Neural-network predictions for real and hypothetical materials (not first-principles results):

According to ML-r2SCAN, the (100) face of tetragonal magnesium nickel carbide (MgNiC) (P42/mmc, #131) has a WF of 3.67 eV. At the ML-r2SCAN level, the (102) surface of Ta3Mo (P4/mmm) shows a WF of 4.60 eV. At the ML-r2SCAN level, the tetragonal Ni-Pd-Al compound NiPd3Al4 (111) surface (P4/mmm, #123) shows a WF of 4.60 eV. At the ML-r2SCAN level, the (111) surface of Ca19Ag8C7 (Fm-3m) shows a WF of 2.99 eV.